Predictions of a model fitted to DFT for possibly hypothetical materials (not calculations).

Calculations on Ba4NaLa4Ag3Se12 (Pnma, #62) with ML-HSE06 with spin-orbit coupling where it matters, averaged at 300 K, over all directions yield an average hole effective mass (HSE06) of 1.06 m_0.

Calculations on Cs2SnTe4 (P-1) with ML-r2SCAN+rVV10 yield an estimated energy gap of 1.11 eV.

Calculations on 1L PtS2 in contact with Ru(0001) with ML-r2SCAN+rVV10 yield an unrelaxed separation energy per unit area of 2.04 J/m^2.

With ML-r2SCAN+rVV10, we obtain for Tl2SiF6 (thallium hexafluorosilicate) (P-3m1, #164) a shear elastic modulus of 12.3 GPa.

Calculations on amorphous Lu0.6Si0.4O1.7 on GaN with ML-r2SCAN with hybrid band edges (remark: a learned potential made the glass; this method failed a lab check) yield an electron injection barrier of 2.52 eV.

With ML-r2SCAN+rVV10 with HSE06 band edges, we obtain for the Mo(111)/RbNdO2(0001) interface (remark: this method failed a lab check; 4f levels left out) an electron Schottky barrier of 4.18 eV.

With ML-HSE06, we obtain for melt-quenched amorphous Ga18Te66Se16 (remark: a learned potential made the glass) an estimated E_gap (excl. tail states) of 1.29 eV.

Calculations on the (110) surface of Tl3HgBr5 (I4/mcm) with ML-r2SCAN yield an ionization potential of 6.17 eV.

With ML-r2SCAN, we obtain for CaScCClF4 (P21/m, #11) a me* of 6.8 m_0.

Calculations on Y6Au5Ga (Immm, #71) with ML-r2SCAN yield an estimated energy gap of 0.00 eV.

Calculations on OsP2(101)/BaHCl(001) with ML-r2SCAN+rVV10 with HSE06 band edges yield an Ev(OsP2) - Ev(BaHCl) of 1.64 eV.

Calculations on the (121) face of In2Rh3Co5 (Ibam, #72) with ML-r2SCAN yield an E_surf of 1.65 J/m^2.